Machine-learning estimates, not calculations

film of V2GaC(0001) (P63/mmc) on Ca2GeO4(010) (Pnma) / ML-estimated r2SCAN+rVV10 (remark: this method failed a lab check: work of separation) / ideal work of separation: 1.49 J m⁻²
Pm-3m LaMg(110) on Pm-3m LaCd(110) / ML-estimated r2SCAN+rVV10 / ideal work of separation: 1.86 J m⁻²
film of SrAgP(10-12) (P63/mmc) on SrAl4O7(100) (C2/c) / ML-estimated r2SCAN+rVV10 / ideal work of separation: 0.97 J m⁻²
P41212 Ti5Si4(100) on P-3m1 ZrTe2(0001) / ML-estimated r2SCAN+rVV10 / ideal work of separation: 1.43 J m⁻²
film of Al2O3(0001) (R-3c) on KTbS2(0001) (R-3m) / ML-estimated r2SCAN+rVV10 / ideal work of separation: 0.67 J m⁻²
film of Al(110) (Fm-3m) on SrBi2O4(100) (C2/m) / ML-estimated r2SCAN+rVV10 (remark: this method failed a lab check: work of separation) / ideal work of separation: 0.61 J m⁻²
film of In(101) (I4/mmm) on TiSe2(0001) (P-3m1) / ML-estimated r2SCAN+rVV10 / ideal work of separation: 0.62 J m⁻²
film of LaRh2(111) (Fd-3m) on Sb2Te2Se(0001) (R-3m) / ML-estimated r2SCAN+rVV10 (remark: this method failed a lab check: work of separation) / ideal work of separation: 1.42 J m⁻²
film of Pd3Te2(010) (Cmcm) on Ru(10-10) (P63/mmc) / ML-estimated r2SCAN+rVV10 / ideal work of separation: 3.18 J m⁻²
film of CoB(001) (Pnma) on YNi2(111) (Fd-3m) / ML-estimated r2SCAN+rVV10 / ideal work of separation: 3.93 J m⁻²
film of BaMg2P2(0001) (P-3m1) on InGaZnO4(11-20) (R3m) / ML-estimated r2SCAN+rVV10 / ideal work of separation: 1.9 J m⁻²
film of Cu2SnTe3(010) (Imm2) on NbN(100) (Fm-3m) / ML-estimated r2SCAN+rVV10 / ideal work of separation: 0.88 J m⁻²